Rb₀.₉Cs₀.₁I (rubidium cesium iodide) (ML-estimated rigidity modulus: 5.2 GPa)